Machine-learning estimates, not calculations

Task: estimate the ML-estimated HSE06 result for Al on Hf's site next to interstitial O in monoclinic HfO2 in P21/c (remark: shallow levels aren't counted).
Answer: transition level ε(+/2+) measured down from the CBM 5.31 eV

Q: What does surrogate HSE06 give for Ba on Ga's site next to interstitial Mn in InGaZnO4 in P2/m (an ordered alloy)?
A: The pair binding energy for neutral defects (> 0 is attractive) is 2.19 eV.